Output of a DFT surrogate for possibly hypothetical materials (not calculations).

Calculations on Ag4RhF7 [C2/m] with ML-r2SCAN yield a hole effective mass m_p* of 5 m0.
Calculations on IrNiY₂La₄ [Cm] with ML-r2SCAN yield an estimated band gap of 0.0 eV.
Calculations on Ag3Sn on 3C-SiC(110) with ML-r²SCAN with HSE06 band edges (remark: this method failed a lab check) yield an electron barrier height of 0.6 eV.
With ML-r²SCAN+rVV10, we obtain for In₂Y₃Te₆ (20-3) [C2/m] a γ_surf of 0.4 J/m².